According to ML-r2SCAN, Ag2CdSiTe2S2 (space group P21) has a largest energy harvesting figure of merit e<sub>31</sub>,f²/ε of 0.99 GPa. At the ML-r2SCAN level, Mg<sub>4</sub>SrRa<sub>3</sub>F<sub>16</sub> (space group Cm, No. 8) shows a largest energy harvesting figure of merit e<sub>31</sub>,f²/ε of 5.90 GPa. At the ML-PBEsol+U level, Ca2MgSi2O7 (space group P-421m) shows a largest energy harvesting figure of merit e<sub>31</sub>,f²/ε of 0.55 GPa. According to ML-r2SCAN, huntite-type HoAl<sub>3</sub>B<sub>4</sub>O<sub>12</sub> has a largest energy harvesting figure of merit e<sub>31</sub>,f²/ε of 23.80 GPa.